Approximate values from a learned model for known or invented materials:

Within ML-r2SCAN+rVV10, AsBi₂Y₃ [P2₁/c] is found to have a plasma energy of 1.73 eV.